ML estimates for possibly hypothetical materials (not calculations):

At the ML-DFT-r2SCAN level, Ca and Dy on each other's sites in CaDy2O4 (Pnma) (charge: 0) shows a close anti-site pair energy of 0.73 eV.